amorphous As24Si12Sb16Te40Se8 by an ML model of a learned potential → density 5.0 g/cm³
Ge₁₃Ta₁₃Sb₅Se₅₀S₁₉ glass by an ML model of a learned potential → density 4.4 g/cm³
amorphous As16Al13S45Te26 by an ML model of a learned potential → density 3.8 g/cm³
amorphous Mg49Al31Si20 oxide by an ML model of a learned potential → density 2.8 g/cm³
Si₁₃Sb₁₃Ga₁₁Te₆₃ glass by an ML model of a learned potential → density 5.1 g/cm³
Sb₂₆As₁₉Se₅₅ glass by an ML model of a learned potential → density 4.9 g/cm³
55Al₂O₃–45TeO₂ glass (mol%) by an ML model of a learned potential → density 3.7 g/cm³
60.6Ga₂O₃–22.9Al₂O₃–16.5TiO₂ glass (mol%) by an ML model of a learned potential → density 4.0 g/cm³